Estimates for ideal, clean interfaces

| Compound | Method | Remark | Work of separation [J/m²] |
|---|---|---|---|
| BP(111)B on top of RuAs2(001) | ML-predicted r²SCAN+rVV10 | - | 2.4 |
| WP2(010) on top of MgSiN2(100) | ML-predicted r²SCAN+rVV10 | this method failed a lab check: work of separation | 1.7 |
| I-42d CuAlS2(110) on R-3c PrAlO3(10-14) | ML-predicted r²SCAN+rVV10 | - | 1.1 |
| NbSe2(0001) on top of LaOBr(001) | ML-predicted r²SCAN+rVV10 | this method failed a lab check: work of separation | 0.2 |
| BaMoO4(001) on top of Pb2ZrTiO6(100) [perovskite (110)] | ML-predicted r²SCAN+rVV10 | - | 0.9 |
| Im-3m Na(111) on Pm-3m Ti3InN(111) | ML-predicted r²SCAN+rVV10 | - | 1.2 |
| YPt2(111) on top of Cs2O(0001) | ML-predicted r²SCAN+rVV10 | this method failed a lab check: work of separation | 0.7 |
| TaS3(10-2) on top of TiS3(001) | ML-predicted r²SCAN+rVV10 | this method failed a lab check: work of separation | 0.2 |
| LaZn(110) on top of Pb(110) | ML-predicted r²SCAN+rVV10 | - | 1.6 |
| Zr3Te(100) on top of TiAl(110) | ML-predicted r²SCAN+rVV10 | - | 2.7 |
| AgScSe2(10-10) on top of GaAs(111)B | ML-predicted r²SCAN+rVV10 | - | 0.6 |
| WC(11-20) on top of SrZrN2(10-14) | ML-predicted r²SCAN+rVV10 | this method failed a lab check: work of separation | 1.8 |
| Ti2N(110) on top of InN(0001)B | ML-predicted r²SCAN+rVV10 | this method failed a lab check: work of separation | 4.5 |
| TlI(010) on top of BeS(110) | ML-predicted r²SCAN+rVV10 | - | 0.3 |
| Fm-3m PbTe(111) on Pn-3m SiC2N4(111) | ML-predicted r²SCAN+rVV10 | - | 0.7 |
| NiSi(111) on top of Li2O(111) | ML-predicted r²SCAN+rVV10 | this method failed a lab check: work of separation | 1.3 |
| ZnAs(010) on top of LaGaO3(100) | ML-predicted r²SCAN+rVV10 | - | 1.1 |
| Cmcm YSi(010) on P63/mcm Hf5Al3N(10-11) | ML-predicted r²SCAN+rVV10 | - | 2.5 |
| Al(001) in contact with rutile-structured SiO2(100) | ML-predicted r²SCAN+rVV10 | this method failed a lab check: a work of adhesion's change between two substrates | 0.4 |
| P63/mmc Ti(0001) on Fm-3m HoTe(100) | ML-predicted r²SCAN+rVV10 | - | 2.1 |
| R-3m Bi3Se4(0001) on P63mc MoN(11-20) | ML-predicted r²SCAN+rVV10 | - | 2 |
| LaRu2(110) on top of LaGaO3(001) | ML-predicted r²SCAN+rVV10 | this method failed a lab check: work of separation | 2.2 |
| ThNi2(10-10) on top of Sr2Ta2O7(010) | ML-predicted r²SCAN+rVV10 | this method failed a lab check: work of separation | 1.6 |
| HoTe(100) on top of KInTe2(110) | ML-predicted r²SCAN+rVV10 | this method failed a lab check: work of separation | 0.6 |
| Ibam SiSe2(010) on F-43m AlSb(110) | ML-predicted r²SCAN+rVV10 | - | 0.2 |
| P-3m1 Co2AlSi2(01-11) on Pm-3m KNiF3(100) | ML-predicted r²SCAN+rVV10 | this method failed a lab check: work of separation | 1 |
| Fm-3m ThN(111) on Pm-3n Mo3Ge(111) | ML-predicted r²SCAN+rVV10 | - | 3.5 |
| ZrRu(110) on top of Mg2GeO4(110) | ML-predicted r²SCAN+rVV10 | this method failed a lab check: work of separation | 3 |
| YCo5(11-21) on top of HfW2(111) | ML-predicted r²SCAN+rVV10 | - | 4.7 |
| MgCu2(110) on top of Ba2NF(0001) | ML-predicted r²SCAN+rVV10 | this method failed a lab check: work of separation | 1 |
| CdZnTe2(112) [zincblende (110)] on top of Rb2ZnCl4(010) | ML-predicted r²SCAN+rVV10 | - | 0.3 |
| HoTl(110) on top of YGe(001) | ML-predicted r²SCAN+rVV10 | - | 1.8 |